Approximate values from a learned model for known or invented materials.

* Mn5CoAl6 in P2/m, (121) surface: ML-DFT-r2SCAN surface energy σ 1.64 J/m2
* KTlAl2As4S10(21-1) in P1, no. 1: ML-DFT-r2SCAN surface energy σ 0.25 J/m2
* La2SeSiON4(131) in Cmc21, no. 36: ML-DFT-r2SCAN surface energy σ 1.00 J/m2
* InAlO(01-12) in R-3m, no. 166: ML-DFT-r2SCAN surface energy σ 0.57 J/m2
* BST 50/50(211) in Fm-3m, no. 225: ML-DFT-r2SCAN surface energy σ 1.17 J/m2
* Co2ScO2(BO3) in Pbam, no. 55, (201) facet: ML-DFT-r2SCAN surface energy σ 1.05 J/m2
* Mg8Pd2Zn in C2/m, (20-1) surface: ML-DFT-r2SCAN surface energy σ 0.90 J/m2
* Hf3P4(0001) in P-3m1, no. 164: ML-r2SCAN+rVV10 surface energy σ 0.33 J/m2